MgAg$_{3}$ZnPt (Cmcm) by ML-DFT-r2SCAN -> A^U 1.63